ML-r2SCAN gives LiAsGeO₄ (No. 74) a mean κ_lat at 300 K with no phonon–isotope scattering (r2SCAN phonon BTE) of 7.7 W/(m·K).